Learned estimates of DFT results for known or invented materials (not first-principles results).

compound  space group  functional  bulk modulus [GPa]
Mo6HfRb8O24  C2/m, #12  ML-DFT (r2SCAN)  25.3
SnY15Ba2Te2S16  P-3m1, #164  ML-DFT (r2SCAN)  75
Sn2Ir3Y  Pmmn, #59  ML-DFT (r2SCAN)  161
In3Mg2BSe4  I4_132, #214  ML-DFT (r2SCAN)  37.2